Estimates from a network trained on simulations for real and hypothetical materials (not simulated directly)

LiBeP in P4/nmm
functional: ML-DFT (r2SCAN)
mean longitudinal polar phonon: 54 meV

Lu2MgTiO6 in P21/c
functional: ML-DFT (r2SCAN)
mean longitudinal polar phonon: 72 meV

copper germanium telluride (Cu2GeTe3) in P4_12_12
functional: ML-r2SCAN+rVV10 and r2SCAN
mean longitudinal polar phonon: 21 meV

SrGaSi5O2N7 in P1
functional: ML-DFT (r2SCAN)
mean longitudinal polar phonon: 49 meV

K2BaMg(PO4)2 in P-3
functional: ML-DFT (r2SCAN)
mean longitudinal polar phonon: 49 meV

Mg6TiO8 in Fm-3m
functional: ML-DFT (r2SCAN)
mean longitudinal polar phonon: 86 meV

CaP2O4 in C2
functional: ML-r2SCAN+rVV10 and r2SCAN
mean longitudinal polar phonon: 60 meV

Sr2AlO3F in P4/nmm
functional: ML-DFT (r2SCAN)
mean longitudinal polar phonon: 62 meV

BaAlSbSe4 in P21/m
functional: ML-r2SCAN+rVV10 and r2SCAN
mean longitudinal polar phonon: 17 meV

SrMg2(AsO4)2 in P-3
functional: ML-DFT (r2SCAN)
mean longitudinal polar phonon: 46 meV

Sb2GeTe3 in Cc
functional: ML-r2SCAN+rVV10 and r2SCAN
mean longitudinal polar phonon: 15 meV

ZnGeS3 in C2/m
functional: ML-r2SCAN+rVV10 and r2SCAN
mean longitudinal polar phonon: 35 meV

Tl2CdSiS4 in I-42m
functional: ML-r2SCAN+rVV10 and r2SCAN
mean longitudinal polar phonon: 19 meV

Hf(OH)N in Pnma
functional: ML-DFT (r2SCAN)
mean longitudinal polar phonon: 72 meV

SmBi2O4Br in P4/mmm
functional: ML-DFT (r2SCAN)
mean longitudinal polar phonon: 43 meV

BaNaAuF6 in C2
functional: ML-DFT (r2SCAN)
mean longitudinal polar phonon: 30 meV

SrZnAsSe2O in P21
functional: ML-DFT (r2SCAN)
mean longitudinal polar phonon: 26 meV

GaFeP3H3O9 in P3m1
functional: ML-DFT (r2SCAN)
mean longitudinal polar phonon: 72 meV

ordered Mg0.25Cd0.75S in C2/m
functional: ML-r2SCAN+rVV10 and r2SCAN
mean longitudinal polar phonon: 35 meV

LaYbS3 in Pnma
functional: ML-r2SCAN+rVV10 and r2SCAN
mean longitudinal polar phonon: 30 meV

MgP12S10 in P2_1/m
functional: ML-r2SCAN+rVV10 and r2SCAN
mean longitudinal polar phonon: 38 meV

SbO(WO4) in P-1
functional: ML-DFT (r2SCAN)
mean longitudinal polar phonon: 66 meV

SrYCuSe2S in Cmcm
functional: ML-DFT (r2SCAN)
mean longitudinal polar phonon: 28 meV

KNaPrNbO5 in P4/nmm
functional: ML-DFT (r2SCAN)
mean longitudinal polar phonon: 53 meV